| Compound | Theory | Interfacial energy [J m⁻²] |
|---|---|---|
| ZrIr2 on Ge(001) | ML-r2SCAN | 0.69 |
| VB on InAs(110) | ML-r2SCAN | 2.07 |
| InGaAs2(001)–Mg2Er interface | ML-r2SCAN | -1.31 |
| diamond(111)–ZrRu2 interface | ML-r2SCAN | 3.03 |
| Nb3Pt on ZnS(001) | ML-r2SCAN | 0.68 |
| 6H-SiC(0001)–Sc2Pt interface | ML-r2SCAN | 1.25 |
| InAlAs2(110)–V2B3 interface | ML-r2SCAN | 1.90 |
| diamond(111)–Yb3Si5 interface | ML-r2SCAN | 3.39 |
| V2C on InAlAs2(001) | ML-r2SCAN | 1.42 |
| VSi2 on β-Ga2O3(100) | ML-r2SCAN | 0.93 |
| Cr on β-Ga2O3(-201) | ML-r2SCAN | 0.80 |
| Ga2AsSb(001)–Cr3Ga interface | ML-r2SCAN | 1.59 |
| AuCu on H-terminated diamond(001) | ML-r2SCAN | 1.11 |
| diamond(111)–RhSi interface | ML-r2SCAN | 3.49 |
| Ru2Si on Ge(001) | ML-r2SCAN | 0.80 |
| H-terminated diamond(100)–YAg interface | ML-r2SCAN | 1.01 |
| Si(100)–RuGa interface | ML-r2SCAN | -0.07 |
| InP(110)–NbAl3 interface | ML-r2SCAN | 1.19 |
| Pt2Ga3 on BeTe(110) | ML-r2SCAN | 0.88 |
| ErS on AlP(001) | ML-r2SCAN | 0.41 |
| AlGaN2(000-1)–La5Si3 interface | ML-r2SCAN | 0.39 |
| AlN(0001)–CoGa3 interface | ML-r2SCAN | 1.82 |
| InAs(100)–ScIn3 interface | ML-r2SCAN | 0.23 |
| Ge(110)–Mo3Ge interface | ML-r2SCAN | 1.39 |
| GaAs(110)–LaC2 interface | ML-r2SCAN | -0.37 |
| Cu on α-Ga2O3(11-20) | ML-r2SCAN | 1.86 |
| AlGaSb2(001)–TaPd3 interface | ML-r2SCAN | 0.13 |
| ZnSe(001)–Ru2P interface | ML-r2SCAN | 1.12 |
| AlGaN2(0001)–RhTe2 interface | ML-r2SCAN | 1.42 |
| TiNi on GaN(000-1) | ML-r2SCAN | -0.59 |
| HfB2 on N-terminated diamond(110) | ML-r2SCAN | 5.07 |
| ZnO(0001)–YPt2 interface | ML-r2SCAN | -2.30 |